Q: What does ML-r2SCAN give for amorphous Al60Y21Ca19 oxide (remark: a learned potential made the glass)?
A: The ε(0) is 11.

Q: What does ML-r2SCAN give for a-La0.76Si0.24O0.648N0.648 (remark: a learned potential made the glass)?
A: The ε(0) is 26.

Task: estimate the ML-r2SCAN result for a-Sb44Ge12Se40S4 (remark: a learned potential made the glass).
Answer: ε(0) 27

Q: What does ML-r2SCAN give for a-Si0.72B0.15Zr0.13O0.77N0.77 (remark: a learned potential made the glass)?
A: The ε(0) is 8.

Q: What does ML-r2SCAN give for amorphous 33.1Ta2O5–49.6SiO2–17.3Al2O3 (mol%) (remark: a learned potential made the glass)?
A: The ε(0) is 9.

Q: What does ML-r2SCAN give for amorphous Si65Mo25P10 oxide (remark: a learned potential made the glass)?
A: The ε(0) is 5.3.

Task: estimate the ML-r2SCAN result for a-As69Ti4Se18Te9 (remark: a learned potential made the glass).
Answer: ε(0) 16

Task: estimate the ML-r2SCAN result for amorphous 52.8Nb2O5–33.1TiO2–4.7Al2O3–9.4SiO2 (mol%) (remark: a learned potential made the glass).
Answer: ε(0) 22

Task: estimate the ML-r2SCAN result for amorphous 42.9Al2O3–40SiO2–17.1TiO2 (mol%) (remark: a learned potential made the glass).
Answer: ε(0) 8

Q: What does ML-r2SCAN give for amorphous 30.2Ga2O3–56.1SnO2–13.7In2O3 (mol%) (remark: a learned potential made the glass)?
A: The ε(0) is 14.

Task: estimate the ML-r2SCAN result for a-Ti75Zr8H11N6 (2.350 g/cc) (remark: a learned potential made the glass).
Answer: ε(0) 16

Task: estimate the ML-r2SCAN result for amorphous 51.5Lu2O3–48.5HfO2 (mol%) (remark: a learned potential made the glass).
Answer: ε(0) 16

Q: What does ML-r2SCAN give for amorphous As61Zn39 oxide (remark: a learned potential made the glass)?
A: The ε(0) is 10.

Task: estimate the ML-r2SCAN result for amorphous 52Sc2O3–22B2O3–14Ga2O3–12P2O5 (mol%) (remark: a learned potential made the glass).
Answer: ε(0) 12

Q: What does ML-r2SCAN give for amorphous 76MgO–12SiO2–12PbO (mol%) (remark: a learned potential made the glass)?
A: The ε(0) is 11.

Q: What does ML-r2SCAN give for amorphous Hf79Zr21 oxynitride with 58% N (remark: a learned potential made the glass)?
A: The ε(0) is 27.